Surrogate-model predictions

[ML-estimated r2SCAN+rVV10] hexagonal Hf5Ge3(0001) on rhombohedral FeBO3(0001) (remark: this method failed a lab check: work of separation): work of separation = 2.82 J/m²
[ML-estimated r2SCAN+rVV10] Pm-3m VTc(100) on Fm-3m BaS(100) (remark: this method failed a lab check: work of separation): work of separation = 1.5 J/m²
[ML-estimated r2SCAN+rVV10] tetragonal Ca3BN3(110) on orthorhombic BiTaO4(010): work of separation = 0.83 J/m²
[ML-estimated r2SCAN+rVV10] cubic Nb(111) on cubic GaAs(111)A (remark: this method failed a lab check: work of separation): work of separation = 3.45 J/m²
[ML-estimated r2SCAN+rVV10] hexagonal WN(0001) on rhombohedral Ni3S2(10-11): work of separation = 3.47 J/m²
[ML-estimated r2SCAN+rVV10] C2 Ni5Ge3(110) on Fm-3m Ni(100): work of separation = 3.77 J/m²
[ML-estimated r2SCAN+rVV10] P21/c Pd7Se2(10-1) on I-42d CaGeN2(001) (remark: this method failed a lab check: work of separation): work of separation = 2.2 J/m²
[ML-estimated r2SCAN+rVV10] cubic Pt(100) on monoclinic Y2Si2O7(110) (remark: this method failed a lab check: work of separation): work of separation = 1.21 J/m²
[ML-estimated r2SCAN+rVV10] rhombohedral CuAlO2(11-20) on cubic SrS(100): work of separation = 0.85 J/m²
[ML-estimated r2SCAN+rVV10] cubic Lu2Ti2O7(110) on orthorhombic SrY2O4(001): work of separation = 1.48 J/m²
[ML-estimated r2SCAN+rVV10] cubic CoSi2(110) on orthorhombic Pd2B(101): work of separation = 3.34 J/m²
[ML-estimated r2SCAN+rVV10] tetragonal TaMoN(001) on cubic ScPdSb(110) (remark: this method failed a lab check: work of separation): work of separation = 1.64 J/m²